Learned estimates of DFT results for possibly hypothetical materials

We ran ML-r2SCAN on AgZn2LiB2S6 (P2_1/c, No. 14) (temperature: 300) and found that its directionally averaged lattice thermal conductivity κl at 300 K for a monoisotopic composition (Peierls–Boltzmann equation, r2SCAN) is 1.00 W/mK. We ran ML-r2SCAN on MoDy6O12 (R-3, No. 148) (300 K) and found that its lattice thermal conductivity without isotope scattering is 3.4 W/mK. We ran ML-r2SCAN on MgHgO2 (P-4m2) (at 300 K) and found that its lattice thermal conductivity without isotope scattering is 7.7 W/mK. We ran ML-r2SCAN+rVV10 on Ga2SeS (P6_3mc, No. 186) and found that its directionally averaged lattice thermal conductivity κl at 300 K for a monoisotopic composition (Peierls–Boltzmann equation, r2SCAN) is 21.4 W/mK. We ran ML-r2SCAN on Ti2AlGaCuO7 (C2) and found that its directionally averaged lattice thermal conductivity κl at 300 K for a monoisotopic composition (Peierls–Boltzmann equation, r2SCAN) is 5.0 W/mK. When TlNaS2 (Pna2_1, No. 33) is calculated with ML-r2SCAN, the directionally averaged lattice thermal conductivity κl at 300 K for a monoisotopic composition (Peierls–Boltzmann equation, r2SCAN) is 1.16 W/mK. When BaZnSe2O8 (R-3, No. 148) (300 K) is calculated with ML-r2SCAN, the lattice thermal conductivity without isotope scattering is 1.88 W/mK. When CuSbTeS (I2_12_12_1, No. 24) (300 K) is calculated with ML-r2SCAN+rVV10, the lattice thermal conductivity without isotope scattering is 1.32 W/mK. When Ac2Ag2TeSe2O (Pnma) (at 300 K) is calculated with ML-r2SCAN+rVV10, the lattice thermal conductivity without isotope scattering is 0.81 W/mK. We ran ML-r2SCAN on In2BaGeN4 (Cmcm, No. 63) (300 K) and found that its lattice thermal conductivity without isotope scattering is 6.8 W/mK. We ran ML-r2SCAN on CaAl4SnSi4O16 (P-3) (at 300 K) and found that its lattice thermal conductivity without isotope scattering is 4.0 W/mK. When Bi2Cs3P3S12 (P2_1/c, No. 14) (300 K) is calculated with ML-r2SCAN+rVV10, the lattice thermal conductivity without isotope scattering is 0.36 W/mK. We ran ML-r2SCAN on Be2CdO3 (Pnna, No. 52) and found that its directionally averaged lattice thermal conductivity κl at 300 K for a monoisotopic composition (Peierls–Boltzmann equation, r2SCAN) is 9.9 W/mK. We ran ML-r2SCAN+rVV10 on CdHgTl2Li2S4 (P-4m2, No. 115) (temperature: 300) and found that its directionally averaged lattice thermal conductivity κl at 300 K for a monoisotopic composition (Peierls–Boltzmann equation, r2SCAN) is 0.55 W/mK. We ran ML-r2SCAN on Na3MoO7P (C2/m, No. 12) (300 K) and found that its lattice thermal conductivity without isotope scattering is 1.19 W/mK. When MgBeSn2P4 (P1) is calculated with ML-r2SCAN, the directionally averaged lattice thermal conductivity κl at 300 K for a monoisotopic composition (Peierls–Boltzmann equation, r2SCAN) is 20.1 W/mK. We ran ML-r2SCAN on AlTi12Nd3Na6O34 (Pm, No. 6) (300 K) and found that its lattice thermal conductivity without isotope scattering is 2.13 W/mK. We ran ML-r2SCAN on Cu4V4LiRb3Se12 (Cmcm, No. 63) (300 K) and found that its lattice thermal conductivity without isotope scattering is 0.64 W/mK. When LuPO3 (R3m, No. 160) (300 K) is calculated with ML-r2SCAN, the lattice thermal conductivity without isotope scattering is 10.0 W/mK. We ran ML-r2SCAN on vanadyl phosphate (Cmcm, No. 63) and found that its directionally averaged lattice thermal conductivity κl at 300 K for a monoisotopic composition (Peierls–Boltzmann equation, r2SCAN) is 8.1 W/mK. When Ba3Te2S (Immm, No. 71) (300 K) is calculated with ML-r2SCAN+rVV10, the lattice thermal conductivity without isotope scattering is 3.4 W/mK. When β-sodium thioantimonate (temperature: 300) is calculated with ML-r2SCAN+D4, the directionally averaged lattice thermal conductivity κl at 300 K for a monoisotopic composition (Peierls–Boltzmann equation, r2SCAN) is 0.56 W/mK. When GaBiS3 (Cm, No. 8) (300 K) is calculated with ML-r2SCAN, the lattice thermal conductivity without isotope scattering is 1.76 W/mK. We ran ML-r2SCAN on CsNaBe2F6 (C2/c) (at 300 K) and found that its lattice thermal conductivity without isotope scattering is 1.23 W/mK.